These calculated values have been blurred a little, so none is exact

Crystal, Case, Method, Remark, Result
"In0.5Ga0.5As, with In and Ga in alternate (001) planes (the real alloy is mostly random)", "Sb_int, q = +1", approximate r2SCAN, "The search reached its limit of time before it had tried every likely hop, so a lower path is likelier than usual", kinetic barrier to long-range diffusion (along [1 0 0]) 1.07 eV
zinc-blende ZnTe, "+2 state of diffusing Mn interstitials, unpaired electrons: 5", approximate r2SCAN, -, migration barrier (in all three dimensions) 0.37 eV